1. Mg2Zn7 (R-3m): ML-r²SCAN formation energy from the elements -0.07 eV per atom